Machine-learning estimates, not calculations

We ran estimated r2SCAN+rVV10 on Im-3m Ta(110) on R-3m MgCN2(01-12) (remark: this method failed a lab check: work of separation) and found that its work of separation is 1.09 J/m^2.
We ran estimated r2SCAN+rVV10 on hexagonal WN(0001) with an orthorhombic SrSn(010) overlayer and found that its work of separation is 2.66 J/m^2.
When orthorhombic Li2PdO2(001) with a hexagonal Ru(0001) overlayer is calculated with estimated r2SCAN+rVV10 (remark: this method failed a lab check: work of separation), the work of separation is 1.27 J/m^2.
We ran estimated r2SCAN+rVV10 on Au(111) on NaTaO3(120) (orthorhombic perovskite structure) (remark: this method failed a lab check: a work of adhesion's change between two substrates) and found that its work of separation is 0.54 J/m^2.
When orthorhombic Cr3C2(001) with a monoclinic Co2Al9(001) overlayer is calculated with estimated r2SCAN+rVV10, the work of separation is 4.32 J/m^2.
We ran estimated r2SCAN+rVV10 on orthorhombic SrZrO3(010) with a cubic Pd3Sn(100) overlayer (remark: this method failed a lab check: work of separation) and found that its work of separation is 1.73 J/m^2.
We ran estimated r2SCAN+rVV10 on B2 YbIn(110) with a tetragonal Mo2B(001) overlayer and found that its work of separation is 3.07 J/m^2.
When Pnma Pd3B(010) on Cmcm Hf3AlN(001) is calculated with estimated r2SCAN+rVV10, the work of separation is 3.93 J/m^2.
We ran estimated r2SCAN+rVV10 on P6/mmm NdGa2(0001) on I41/a BaWO4(101) (remark: this method failed a lab check: work of separation) and found that its work of separation is 1.05 J/m^2.
When trigonal SiTe2(10-10) with a tetragonal ZrS(001) overlayer is calculated with estimated r2SCAN+rVV10, the work of separation is 0.64 J/m^2.
When orthorhombic Sr2Ge(100) with a 6H SiC(10-10) overlayer is calculated with estimated r2SCAN+rVV10, the work of separation is 2.01 J/m^2.
When body-centered cubic Mo(110) with a hexagonal Co(10-11) overlayer is calculated with estimated r2SCAN+rVV10, the work of separation is 5.13 J/m^2.
When rhombohedral ZnTiO3(0001) with a tetragonal CoGa3(111) overlayer is calculated with estimated r2SCAN+rVV10 (remark: this method failed a lab check: work of separation), the work of separation is 1.24 J/m^2.
We ran estimated r2SCAN+rVV10 on face-centered cubic Au(111) with a cubic Co2MnGa(100) overlayer and found that its work of separation is 3.28 J/m^2.
When orthorhombic ZnGeN2(010) with an orthorhombic InGaN2(010) [wurtzite (10-10)] overlayer is calculated with estimated r2SCAN+rVV10, the work of separation is 2.04 J/m^2.
When orthorhombic Na2PtO2(011) with a body-centered cubic V(100) overlayer is calculated with estimated r2SCAN+rVV10 (remark: this method failed a lab check: work of separation), the work of separation is 1.13 J/m^2.
When pyrochlore La2Sn2O7(100) with an orthorhombic Bi2GeO5(100) overlayer is calculated with estimated r2SCAN+rVV10, the work of separation is 1.87 J/m^2.
We ran estimated r2SCAN+rVV10 on rhombohedral CaSnF6(01-12) with a trigonal ZrTe2(0001) overlayer (remark: this method failed a lab check: work of separation) and found that its work of separation is 0.15 J/m^2.
We ran estimated r2SCAN+rVV10 on tetragonal ZnSnAs2(100) with a cubic RuAl(100) overlayer (remark: this method failed a lab check: work of separation) and found that its work of separation is 4.09 J/m^2.
We ran estimated r2SCAN+rVV10 on hexagonal Zr5Ge3(10-10) with a hexagonal Ru(0001) overlayer and found that its work of separation is 4.49 J/m^2.
When olivine-type BeAl2O4(100) with a tetragonal AgYTe2(101) overlayer is calculated with estimated r2SCAN+rVV10, the work of separation is 1.06 J/m^2.
We ran estimated r2SCAN+rVV10 on hexagonal TiSe(10-10) with a cubic V3Ge(100) overlayer and found that its work of separation is 2.45 J/m^2.
We ran estimated r2SCAN+rVV10 on orthorhombic perovskite SrNbO3(010) with an orthorhombic ZrSi(010) overlayer and found that its work of separation is 1.76 J/m^2.
When I-42d CuAlS2(110) on C2/m AlNbO4(110) is calculated with estimated r2SCAN+rVV10, the work of separation is 1.15 J/m^2.
When trigonal Ta2C(0001) with a cubic LaPt2(111) overlayer is calculated with estimated r2SCAN+rVV10, the work of separation is 3.64 J/m^2.
When P-Ti3AlC(110) with an orthorhombic CuSe2(101) overlayer is calculated with estimated r2SCAN+rVV10, the work of separation is 4.41 J/m^2.
When chalcopyrite MgGeP2(001) with a tetragonal PbClF(001) overlayer is calculated with estimated r2SCAN+rVV10, the work of separation is 0.57 J/m^2.
We ran estimated r2SCAN+rVV10 on tetragonal SrHCl(001) with a cubic SrPd2(100) overlayer (remark: this method failed a lab check: work of separation) and found that its work of separation is 0.6 J/m^2.
We ran estimated r2SCAN+rVV10 on rhombohedral SrUO4(01-12) with a monoclinic HfSe3(10-1) overlayer and found that its work of separation is 0.61 J/m^2.
We ran estimated r2SCAN+rVV10 on cubic LuPd(100) with a body-centered cubic W(110) overlayer and found that its work of separation is 3.72 J/m^2.
We ran estimated r2SCAN+rVV10 on hexagonal Li3As(10-10) with a tetragonal MoSi2(110) overlayer (remark: this method failed a lab check: work of separation) and found that its work of separation is 1.34 J/m^2.
When hexagonal MoTe2(0001) with a chalcopyrite AgGaTe2(101) overlayer is calculated with estimated r2SCAN+rVV10, the work of separation is 0.22 J/m^2.